Learned estimates of DFT results (not calculations).

compound	space group	system	method	remark	result
SrCa2GeI2	F222	-	ML-HSE	-	predicted band gap E_g 1.25 eV
BaF₂	Fm3̄m, cubic	-	ML-PBE0	-	high-frequency dielectric constant ε_∞ 2.15
PbTiO₃/KNbO₃, strained to Ba₀.₅Sr₀.₅Hf₀.₇₅Ti₀.₂₅O₃ (001)	-	-	an ML model of a dielectric-dependent hybrid + spin-orbit coupling	this method failed a lab check	conduction-band offset (second layer minus the first layer) -0.35 eV
Sc8Cr5Co4Si5Ge2	Imma	-	ML-r²SCAN	-	formation energy per atom -0.58 eV per atom
SrCaOS	P6₃mc, hexagonal	-	ML-r²SCAN	without LO-TO splitting	highest Γ-point phonon frequency 451 cm⁻¹
LaFeRe₄Ge₂B₆	Pnc2, orthorhombic	V_Fe⁰, in the iron-rich limit	ML-r²SCAN	-	E_form 1.32 eV
Mg₈Rh₂In	C2/m, monoclinic	-	ML-r²SCAN	-	K_0 57 GPa
ordered MgSe₀.₅S₀.₅	P3m1, trigonal	Dy_Mg	ML-HSE	further charges may be stable; 4f levels left out	(+/0) level relative to the valence band maximum 3.54 eV
MnTi4S8	F-43m	-	ML-HSE	-	predicted band gap E_g 0.07 eV
Fe₇₀W₁₀Nb₄P₁₆ amorphous alloy	-	-	ML-r²SCAN	a learned potential made the glass	mass density 8.82 g/cc
La2Pt2Mn	Immm	-	ML-r²SCAN	-	formation energy per atom -0.96 eV per atom
amorphous In35Ge25Hf22Ga18 oxide	-	-	ML-r2SCAN+rVV10	a learned potential made the glass	energy of formation -2.26 eV per atom
amorphous Zn71Mg15Ga14 oxide	-	-	ML-r2SCAN+rVV10	a learned potential made the glass	energy of formation -1.80 eV per atom
Hg0.25Zn0.4375Mg0.3125S0.0625Se0.5625Te0.375/In0.5625Al0.4375As on InP(001)	-	-	ML-HSE06 + spin-orbit coupling	this method failed a lab check	conduction-band offset (second layer minus the first layer) 0.08 eV
ordered Na₀.₂₅Li₂.₇₅P	R3̄m, rhombohedral	-	ML-r²SCAN	-	clamped-ion permittivity ε_∞ computed with the r2SCAN functional 6.09
Ta₂Si/H-terminated diamond (111) contact	-	-	ML-r2SCAN with HSE06 band edges	this method failed a lab check	electron injection barrier 4.75 eV
chalcopyrite CdSiSb₂	-	C_Sb	ML-HSE	further charges may be stable	(0/−) level relative to the valence band maximum 0.01 eV
KVO₃	P3̄, trigonal	-	ML-r²SCAN	-	static dielectric constant κ 8.6
Zr₈₁B₁₉ amorphous alloy	-	-	ML-r²SCAN	a learned potential made the glass; the modulus is about 15% above a fully relaxed glass's	E-modulus 83 GPa
crystalline Ru₃Cu/Al₂O₃	-	-	ML-r²SCAN	a learned potential made the glass; this method failed a lab check	effective gate work function φ_m,eff 4.80 eV
Ba₂IrAuGe(001) surface	P4/nmm, tetragonal	-	ML-GGA-PBEsol	-	work function Φ 2.38 eV
Fe (100) [Im3̄m]/Ag₂BaSnSe₄ (001) [I222]	-	-	ML-r2SCAN+rVV10 with HSE06 band edges	this method failed a lab check	electron injection barrier 0.78 eV
Ni₃BeRu₃	Imm2, orthorhombic	-	ML-r²SCAN	-	formation energy per atom 0.00 eV per atom
Ge/In₀.₂₅Al₀.₇₅As₀.₂₅P₀.₇₅, strained to GaAs (001)	-	-	ML-HSE06 + spin-orbit coupling	this method failed a lab check	conduction-band offset (second layer minus the first layer) -0.06 eV
Si₃Ge/Zn₀.₆Dy₀.₄O₀.₈₇N₀.₂₂ interface	-	-	ML-r2SCAN with hybrid band edges	a learned potential made the glass; this method failed a lab check; 4f levels left out	CBO (insulator relative to the semiconductor) 0.39 eV
YAlCO(101̄0) surface	P6₃mc, hexagonal	-	ML-r²SCAN	-	ionisation energy 3.85 eV
amorphous Ge23Sb12As14Se51	-	-	an ML model of a learned potential	-	mass density 4.62 g/cc
ZrNi₃/Si (001) contact	-	-	ML-r²SCAN	-	γ_int 0.16 J/m²
amorphous Al42Hf29Y20Ta9 oxide	-	-	ML-r2SCAN+rVV10	a learned potential made the glass	energy of formation -3.50 eV per atom
MgSnTeO6	P-31c	-	ML-r2SCAN+U and HSE06	-	static dielectric constant κ 10.0
Sr₂Pt₂Ag	Immm, orthorhombic	V_Sr⁰, in the strontium-rich limit	ML-r²SCAN	-	E_form 2.60 eV
SrAgAsS4	Cmcm	Ag vacancy	ML-r2SCAN with HSE06 band edges	further charges may be stable	(0/−) level relative to the valence band maximum 0.36 eV